Neural-network predictions for known or invented materials (not simulated directly):

- Er3Si5 on H-terminated diamond(001): ML-DFT (r2SCAN) specific interface energy γ<sub>i</sub> 1.5 J m⁻²
- InGaP<sub>2</sub>(001) covered by CoSn<sub>2</sub>: ML-DFT (r2SCAN) specific interface energy γ<sub>i</sub> 0.6 J m⁻²
- Ti3Rh5 on InGaAs2(001): ML-DFT (r2SCAN) specific interface energy γ<sub>i</sub> 0.8 J m⁻²
- AlSb(001) covered by Pd<sub>3</sub>B: ML-DFT (r2SCAN) specific interface energy γ<sub>i</sub> -0.3 J m⁻²
- PtSn on AlGaAs2(001): ML-DFT (r2SCAN) specific interface energy γ<sub>i</sub> 0.8 J m⁻²
- ZrNi2Si2 on ZnTe(001): ML-DFT (r2SCAN) specific interface energy γ<sub>i</sub> 1.1 J m⁻²
- InGaP<sub>2</sub>(001) covered by Sr<sub>5</sub>Ge<sub>3</sub>: ML-DFT (r2SCAN) specific interface energy γ<sub>i</sub> -0.8 J m⁻²
- AlSb(001) covered by CuSe<sub>2</sub>: ML-DFT (r2SCAN) specific interface energy γ<sub>i</sub> -0.4 J m⁻²
- InAs(001) covered by V<sub>3</sub>Pt: ML-DFT (r2SCAN) specific interface energy γ<sub>i</sub> 1.0 J m⁻²
- Sc5Si3 on CdS(10-10): ML-DFT (r2SCAN) specific interface energy γ<sub>i</sub> -1.4 J m⁻²
- ZrSi on AlGaN2(0001): ML-DFT (r2SCAN) specific interface energy γ<sub>i</sub> 0.9 J m⁻²
- Si(110) covered by ScGa: ML-DFT (r2SCAN) specific interface energy γ<sub>i</sub> 0.1 J m⁻²
- Ge(001) covered by AgZn: ML-DFT (r2SCAN) specific interface energy γ<sub>i</sub> 0.8 J m⁻²
- AlGaN<sub>2</sub>(0001) covered by Fe<sub>2</sub>P: ML-DFT (r2SCAN) specific interface energy γ<sub>i</sub> 2.4 J m⁻²
- AlGaAs<sub>2</sub>(110) covered by TiCu<sub>2</sub>Al: ML-DFT (r2SCAN) specific interface energy γ<sub>i</sub> 1.0 J m⁻²
- InP(001) covered by TiPt<sub>8</sub>: ML-DFT (r2SCAN) specific interface energy γ<sub>i</sub> 0.0 J m⁻²